Machine-learning estimates, not calculations

Task: estimate the estimated r2SCAN+rVV10 result for Cmcm BaPd(111) on Pnnm In4Se3(100) (remark: this method failed a lab check: work of separation).
Answer: work of separation per unit area 1.47 J/m^2

Task: estimate the estimated r2SCAN+rVV10 result for tetragonal CsAgO(110)/orthorhombic LiC(101).
Answer: work of separation per unit area 0.72 J/m^2

Q: What does estimated r2SCAN+rVV10 give for hexagonal Zn(0001)/B20 PdGa(110)?
A: The work of separation per unit area is 2.28 J/m^2.

Task: estimate the estimated r2SCAN+rVV10 result for cubic YMg(111)/tetragonal MnIr(112).
Answer: work of separation per unit area 3.38 J/m^2

Task: estimate the estimated r2SCAN+rVV10 result for face-centered cubic Ag(110)/hexagonal VB₂(101̄2).
Answer: work of separation per unit area 2.63 J/m^2

Q: What does estimated r2SCAN+rVV10 give for fcc Co(100)/cubic LaS(100)?
A: The work of separation per unit area is 1.97 J/m^2.

Task: estimate the estimated r2SCAN+rVV10 result for cubic LaNi₂(111)/face-centered cubic Ag(111).
Answer: work of separation per unit area 2.07 J/m^2

Task: estimate the estimated r2SCAN+rVV10 result for P-62m TaN(10-10) on R-3c Cr2O3(01-12) (remark: this method failed a lab check: work of separation).
Answer: work of separation per unit area 2.61 J/m^2

Q: What does estimated r2SCAN+rVV10 give for tetragonal Mn₂Au(103)/hexagonal Nd₂O₃(0001) (remark: this method failed a lab check: work of separation)?
A: The work of separation per unit area is 1.32 J/m^2.

Q: What does estimated r2SCAN+rVV10 give for cubic GaP(110)/orthorhombic MgGeN₂(010)?
A: The work of separation per unit area is 1.45 J/m^2.

Task: estimate the estimated r2SCAN+rVV10 result for Pnnm CrB4(101) on I41md NbP(001).
Answer: work of separation per unit area 4.56 J/m^2

Q: What does estimated r2SCAN+rVV10 give for P63/mmc Nb4AlC3(0001) on R-3m Ba3P2O8(0001) (remark: this method failed a lab check: work of separation)?
A: The work of separation per unit area is 0.39 J/m^2.

Q: What does estimated r2SCAN+rVV10 give for α-Pt₂Si(112)/tetragonal Ba₂ZrO₄(001) (remark: this method failed a lab check: work of separation)?
A: The work of separation per unit area is 1.29 J/m^2.

Task: estimate the estimated r2SCAN+rVV10 result for Cmcm NbB(010) on Pmc21 ScAlN2(010) [wurtzite (10-10)] (remark: this method failed a lab check: work of separation).
Answer: work of separation per unit area 2.61 J/m^2

Q: What does estimated r2SCAN+rVV10 give for hexagonal Mg(0001)/α-Pt₂Si(101)?
A: The work of separation per unit area is 2.59 J/m^2.

Q: What does estimated r2SCAN+rVV10 give for TaN(112̄0) (P6̄m2)/tetragonal AlGaAs₂(100) [zincblende (110)] (remark: this method failed a lab check: work of separation)?
A: The work of separation per unit area is 1.86 J/m^2.